{"formula": "Ca₃ScIr₈", "sg": "R3m", "case": "Sc_Ca + Ca_Sc antisite pair, charge: 0", "xc": "ML-DFT-r2SCAN", "energy required to interchange two atoms on nearby lattice sites [eV]": -0.05}
{"formula": "Al0.9375Ga0.0625Sb/Al0.0625Ga0.9375Sb on InP(110)", "xc": "ML-HSE06 with spin–orbit coupling", "remark": "this method failed a lab check", "conduction-band offset (Al₀.₀₆₂₅Ga₀.₉₃₇₅Sb minus Al₀.₉₃₇₅Ga₀.₀₆₂₅Sb) [eV]": 0.04}
{"formula": "(101)-oriented Hf₃Ag₂In₂ surface", "sg": "C2/m", "xc": "ML-DFT-r2SCAN", "E_surf [J m⁻²]": 1.41}
{"formula": "Ni₂As₂O₇ (nickel diarsenate)", "sg": "P1", "xc": "ML-r²SCAN+U", "effective hole mass [m_e]": 14.3}
{"formula": "Y₂SiO₅ (yttrium oxyorthosilicate)", "sg": "C2/c", "xc": "ML-DFT-HSE06", "total (electronic + ionic) dielectric constant": 10.8}
{"formula": "LaPtGa₂", "sg": "Cmcm", "xc": "ML-DFT-r2SCAN", "shear modulus of elasticity [GPa]": 36.3}
{"formula": "α-CaF₂(111) on top of rhombohedral MgTiO₃(0001)", "xc": "ML-r²SCAN+rVV10", "remark": "this method failed a lab check", "work of separation per unit area [J m⁻²]": 0.73}
{"formula": "TlPO₂F₂ (thallium(I) difluorophosphate)", "sg": "Cmcm", "case": "(131) surface plane, from the bulk band edges", "xc": "ML-DFT-r2SCAN", "VBM depth below vacuum [eV]": 7.26}
{"formula": "Nb₁₂ZnAl₃", "sg": "Pmmm", "xc": "ML-DFT-r2SCAN", "compression modulus [GPa]": 166}
{"formula": "(11-1)-oriented CuMgMn₃O₈ surface", "sg": "C2/m", "case": "from the bulk band edges", "xc": "ML-r²SCAN+U", "VBM depth below vacuum [eV]": 6.63}
{"formula": "ScNiSi", "sg": "P-62m", "xc": "ML-DFT-r2SCAN", "estimated E_gap [eV]": 0.00}
{"formula": "Sc₅Si₃ on top of SiGe(110)", "xc": "ML-r²SCAN with HSE06 band edges", "remark": "this method failed a lab check", "n-type SBH [eV]": 0.48}
{"formula": "Cd₂ZnSe₃", "sg": "Imm2", "case": "Cd_Zn + Zn_Cd antisite pair, charge: 0", "xc": "ML-r²SCAN+rVV10", "energy required to interchange two atoms on nearby lattice sites [eV]": -0.02}
{"formula": "Rb2Ba9Pu2Zr7S27", "sg": "C2/m", "xc": "ML-GW (G0W0@r²SCAN)", "estimated E_gap [eV]": 1.41}
{"formula": "SrAl₂Sn₂", "sg": "Pnma", "xc": "ML-DFT-r2SCAN", "formation enthalpy [eV per atom]": -0.31}
{"formula": "BaOs2O6", "sg": "Pbam", "xc": "ML-r²SCAN and HSE06", "total (electronic + ionic) dielectric constant": 29.9}
{"formula": "CrSi₁₇N₂₄", "sg": "Pm", "xc": "ML-DFT-r2SCAN", "electronic part of the relative permittivity (εel)": 4.56}
{"formula": "BaBi₂O₆", "sg": "P-31m", "xc": "ML-DFT-r2SCAN", "total (electronic + ionic) dielectric constant": 11.5}
{"formula": "Ni3Se4", "sg": "C2/m", "xc": "ML-r²SCAN+rVV10", "formation enthalpy [eV per atom]": -0.33}
{"formula": "(01-1)-oriented Ag₂CdSr₃Ga₂S₈ surface", "sg": "P1", "xc": "ML-DFT-r2SCAN", "E_surf [J m⁻²]": 0.51}
{"formula": "CuHgSeBr", "sg": "Pmma", "case": "interstitial H", "xc": "ML-r²SCAN+rVV10 with HSE06 band edges", "remark": "further charges may be stable", "(0/+) charge transition level above the VBM [eV]": 0.58}
{"formula": "SiO₂(100) [I-42d] with a cubic NaF(100) overlayer", "xc": "ML-r²SCAN+rVV10 with HSE06 band edges", "valence-band offset (NaF minus SiO₂) [eV]": 0.78}
{"formula": "interface between crystalline Tl₃HfN₄ and a-HfO₂, interfacial oxygen 7 nm⁻²", "xc": "ML-DFT-r2SCAN", "remark": "a learned potential made the glass; this method failed a lab check", "EWF [eV]": 4.96}
{"formula": "Gd₅Mo₂O₁₂", "sg": "C2", "case": "gadolinium diffusion via vacancies, ion charge: 3, path: the easiest", "xc": "ML-HSE06 on a learned potential's paths", "diffusion barrier [eV]": 2.83}
{"formula": "MgBe₂As₈Ru", "sg": "C2", "xc": "ML-DFT-r2SCAN", "formation enthalpy [eV per atom]": -0.22}
{"formula": "Pb₀.₂₆Sn₀.₀₉Ge₀.₂₇Si₀.₃₈ glass", "xc": "ML-r²SCAN+rVV10", "remark": "a learned potential made the glass", "per-atom formation energy [eV per atom]": 0.15}
{"formula": "monolayer HfSe2 on CoSi2(110)", "xc": "ML-r²SCAN+rVV10 with HSE06 band edges", "remark": "this method failed a lab check", "n-type SBH [eV]": 0.30}
{"formula": "(111)-oriented MnMoN₂ surface", "sg": "Pbcm", "xc": "ML-DFT-r2SCAN", "E_surf [J m⁻²]": 2.28}
{"formula": "Nb4AlC3", "sg": "P63/mmc", "case": "(10-10) surface", "xc": "ML-DFT-r2SCAN", "DFT-r2SCAN adsorption energy of atomic fluorine [eV]": -1.99}
{"formula": "MnFePbF7", "sg": "P-1", "xc": "ML-DFT-HSE06", "estimated E_gap [eV]": 3.10}
{"formula": "Ba2Ni(AsO4)2", "sg": "C222", "xc": "ML-r²SCAN+U", "remark": "without LO-TO splitting", "highest-frequency Γ mode without LO–TO splitting [cm⁻¹]": 870}
{"formula": "ML WSSe (Se side down) in contact with Cu(110)", "xc": "ML-r²SCAN+rVV10 with HSE06 band edges", "remark": "this method failed a lab check", "n-type SBH [eV]": 0.76}